# Machine-learning estimates for known or invented materials

When Ca2Sc4AgBiS10 [P1] is calculated with ML-r²SCAN+rVV10, the elastic shear modulus is 32 GPa.